{"compound": "cubic NdCr₄O₁₂", "space_group": "Im-3m", "method": "ML-r²SCAN+U", "remark": "4f moments left out", "μ_0M_s [T]": 0.06}
{"compound": "monoclinic Ra₂CuTaTe₅", "space_group": "C2/m", "method": "ML-r²SCAN", "μ_0M_s [T]": 0.01}